Neural-network predictions.

We ran ML-r2SCAN, quasi-harmonic to first order on ZnW6O12 (space group R3) and found that its direction-averaged linear expansion coefficient α$_L$(300 K) computed with the r2SCAN functional is 4.0 10⁻⁶/K.
When lithium mercury indium telluride (LiHg$_2$InTe$_4$) (space group No. 82) is calculated with ML-r2SCAN+rVV10, the CBM effective mass is 0.081 m0.
When sodium scandium tin oxide (Na$_2$Sc$_4$SnO$_{11}$) (space group No. 56) is calculated with ML-r2SCANh, the E$_f$ is -2.70 eV atom⁻¹.
We ran ML-r2SCAN with HSE06's shift on a-Te$_{33}$S$_{31}$Ge$_{27}$Sb$_9$ (remark: a learned potential made the glass; this method failed a lab check) and found that its estimated Tauc gap energy E$_T$ is 0.89 eV.